Estimates from a network trained on simulations for known or invented materials (not simulated directly):

With ML-r²SCAN, we obtain for the amorphous SiO$_{2}$/HfO$_{2}$ interface modified by an oxide layer of 75 at.% Tm and 25 at.% Nb on a cation basis (remark: a learned potential made the glass; this method failed a lab check; the HfO2 is largely crystalline) a threshold shift of -0.137 V.

With ML-r2SCAN+rVV10, we obtain for the (311) monoclinic Au$_{2}$Ba$_{2}$P surface (C2/m) a work function of 2.72 eV.

Calculations on the (012) orthorhombic BaMnSe$_{4}$Sn$_{2}$ surface (Cmcm) (from the bulk band edges) with ML-HSE06 yield an ionization potential of 4.41 eV.

With ML-r²SCAN, we obtain for Mn4O2SeS (Pm) a formation energy of -1.38 eV/atom.

Calculations on Au on Ca's site in CaMgSi (Pnma) with ML-DD-RSH-CAM (remark: further charges may be stable) yield a transition level above valence band (+1/0) of 0.01 eV.

With ML-r²SCAN, we obtain for cubic As$_{2}$Ca (Pa-3) a static dielectric constant of 15.6.

Calculations on a neutral $\mathrm{V_{O}}$ center in hexagonal Mo$_{2}$O$_{18}$Sb$_{2}$Zn$_{3}$Zr$_{2}$ (P6$_{3}$/m) (O-rich limit) with ML-r²SCAN yield a formation energy of 2.84 eV.

With ML-r2SCAN+rVV10, we obtain for amorphous Si44Y30Al26 oxynitride with 22% N (remark: a learned potential made the glass) a Young's modulus of 120 GPa.

Calculations on the (100) cubic Ca$_{12}$Ni$_{6}$Tl surface (Im-3) with ML-r²SCAN yield a work function of 2.82 eV.

With ML-PBEsol, we obtain for rhombohedral B$_{4}$Hf$_{2}$Mg$_{3}$ (R-3m) a shear modulus of 67 GPa.

With ML-HSE06, we obtain for orthorhombic Cd$_{2}$MgO$_{3}$ (Cmcm) an estimated band gap of 1.84 eV.

With ML-r2SCAN+rVV10 with HSE06 band edges, we obtain for ML platinum diselenide on a palladium ditelluride electrode (remark: this method failed a lab check) an electron barrier of 0.75 eV.